Approximate values: calculated results with some random noise added.

Modelling the GaSb/AlxGa1−xSb (x = 0.125) interface, coherently strained to (001)-oriented InAs with approximate HSE06+SOC, one finds that the valence band discontinuity ΔE_v (positive if higher in GaSb) is 0.06 eV.
[approximate HSE06+SOC] The valence band discontinuity ΔE_v (positive if higher in Al0.125Ga0.875N) for the AlxGa1−xN (x = 0.125)/InxAl1−xN (x = 0.25) interface, coherently strained to (0001)-oriented GaN (remark: this method failed a lab check: barrier for holes) is about 0.37 eV.
For the ZnxCd1−xSe (x = 0.5)/Hg0.1875Zn0.5625Mg0.25Se interface, coherently strained to (001)-oriented InP, the valence band discontinuity ΔE_v (positive if higher in Zn0.5Cd0.5Se) expected from approximate HSE06+SOC is about 0.06 eV.
For AlAs0.5Sb0.5/In0.5Al0.5As on InP(001), the approximate HSE06+SOC valence band discontinuity ΔE_v (positive if higher in AlAs0.5Sb0.5) is about 0.23 eV.
For a system consisting of the In0.125Al0.8125Ga0.0625N/InxAl1−xN (x = 0.3125) interface, coherently strained to (0001)-oriented GaN (remark: this method failed a lab check: barrier for holes), the approximate HSE06+SOC valence band discontinuity ΔE_v (positive if higher in In0.125Al0.8125Ga0.0625N) is about -0.8 eV.
